formula	space group	method	remark	result
K2NiF4-type CaNdAlO$_4$	I4mm, tetragonal	ML-r2SCAN+U shifted to the HSE06 gap	-	threshold energy for direct absorption of 1 per micrometer 5.6 eV
Y4ScZn5	P4/mmm	ML-r2SCAN meta-GGA	-	R(633 nm) 50 %
Ni$_6$ZnGa$_8$	Pm-3m, cubic	ML-r2SCAN+rVV10	-	R(633 nm) 50 %
Zr$_6$AlSi	P-6m2, hexagonal	ML-r2SCAN meta-GGA	-	R(650 nm) 56 %
Na$_2$MgHfF$_8$	I-4, tetragonal	ML-r2SCAN meta-GGA	-	energy separation between the two highest valence bands 0.00 eV
BaScO$_3$	Pm-3m, cubic	ML-r2SCAN+U	probably metallic, and in good metals electrons carry most of the heat	minimum lattice thermal conductivity 1.2 W/m·K
Ca$_8$V$_3$Cu$_3$Au$_2$	P4/mmm, tetragonal	ML-r2SCAN meta-GGA	-	resistivity–mean free path product along the best axis 27 ×10⁻¹⁶ Ω m²
CuMoO5	P21/m	ML-r2SCAN+U and HSE06	-	sub-gap reflectivity R 0.17